K4Rb8Hg3As6 (space group Imm2, no. 44), Vac_K, at the allowed chemical potentials that minimize its formation energy by ML-r2SCAN+rVV10 with HSE06 band edges (remark: further charges may be stable) => formation energy with Fermi level in mid gap 0.6 eV